Properties predicted by machine learning for possibly hypothetical materials

We ran ML-r2SCANh on Mn7Al7Fe7Si18 (Cc) and found that its E_form is -0.28 eV per atom.
When LaYMo2N6 (Pbcn) is calculated with ML-HSE06, the estimated energy gap is 2.67 eV.
We ran ML-r2SCAN+rVV10 with HSE06 band edges on a P63/mmc Ta2GaC(0001)/R-3c IrF3(10-11) stack (remark: this method failed a lab check) and found that its Schottky barrier Φn is 1.88 eV.
When Ta in Ru at 550 K is calculated with ML-r2SCAN, the free energy of grain boundary segregation is -0.26 eV.